Values estimated by a neural network for real and hypothetical materials (not simulated directly).

| Compound | Space group | Functional | Total integrated IR intensity [km/mol] |
|---|---|---|---|
| CaSe2 | C2/c | ML-r2SCAN+rVV10 and r2SCAN | 590 |
| Gd4O4S3 | Amm2, orthorhombic | ML-r2SCAN meta-GGA | 7812 |
| H3P7O9 | P-1 | ML-r2SCAN meta-GGA | 13339 |
| K2ZnBr3Cl | P2/c, monoclinic | ML-r2SCAN+rVV10 and r2SCAN | 600 |
| KH2AsO4 | Pnnm | ML-r2SCAN meta-GGA | 8162 |
| Na4Li2SnO5 | I4mm, tetragonal | ML-r2SCAN meta-GGA | 4522 |
| Na3AuO3 | P42/mnm | ML-r2SCAN meta-GGA | 2216 |
| C3H9IN6O | P-1 | ML-r2SCAN meta-GGA | 15395 |
| Fe2RhBO6 | P2_1/c, monoclinic | ML-r2SCAN+U+rVV10 and HSE06 | 10156 |
| CaZn7I14Cl2 | Ibam, orthorhombic | ML-r2SCAN+rVV10 and r2SCAN | 2090 |
| Sc2YAsO7 | Imma, orthorhombic | ML-r2SCAN meta-GGA | 10875 |
| strontium pyroantimonate | Fd-3m, cubic | ML-r2SCAN meta-GGA | 8203 |
| Na3La2CeTe6 | C2/m, monoclinic | ML-r2SCAN meta-GGA | 2244 |
| CePuCuPS8 | P2_1, monoclinic | ML-r2SCAN and HSE06 | 3162 |
| Mg6SrO8 | Fm-3m, cubic | ML-r2SCAN+U and HSE06 | 8313 |
| Pr2ThO5 | Pnma, orthorhombic | ML-r2SCAN meta-GGA | 7868 |
| Mg3Cd3Te3SeS2 | Pmn2_1, orthorhombic | ML-r2SCAN+rVV10 and r2SCAN | 2651 |
| potassium tetraselenoantimonate | Fmm2, orthorhombic | ML-r2SCAN+U and HSE06 | 925 |
| KTlAgF6 | C2, monoclinic | ML-r2SCAN meta-GGA | 1642 |
| Ni2CuBO4 | P2/m, monoclinic | ML-r2SCAN and HSE06 | 5260 |
| Ca4Te3Se | R3m | ML-r2SCAN+rVV10 and r2SCAN | 1573 |
| potassium yttrium carbonate | C2/c, monoclinic | ML-r2SCAN meta-GGA | 8471 |
| Na3Mn2US6 | C2/m, monoclinic | ML-r2SCAN and PBEsol+U | 4297 |
| SrTa2N4 | Cc, monoclinic | ML-r2SCAN meta-GGA | 10348 |
| CsSrI3 | P63/mmc | ML-r2SCAN+U+rVV10 and HSE06 | 345 |
| GaNO4 | P3_121, trigonal | ML-r2SCAN meta-GGA | 3645 |
| CuMnGa2O6 | P-3m1, trigonal | ML-r2SCAN+U and HSE06 | 7702 |
| Dy7Tl2In2O9F11 | R3, rhombohedral | ML-r2SCAN meta-GGA | 15250 |
| La3Y2Bi5O15 | Cmmm, orthorhombic | ML-r2SCAN meta-GGA | 24835 |
| La3MgScO7 | I4/mcm, tetragonal | ML-r2SCAN meta-GGA | 10715 |
| sodium arsenide | P6_3/mmc, hexagonal | ML-r2SCAN meta-GGA | 674 |
| GaInF6 | R-3 | ML-r2SCAN meta-GGA | 2046 |